According to ML-r2SCAN meta-GGA, Y4IrZn3 intermetallic (Pm) has a shear modulus of 25.5 GPa.
At the ML-r2SCAN meta-GGA level, platinum ruthenium indium carbide (Pt2RuInC) (P4/mmm) shows a shear modulus of 77 GPa.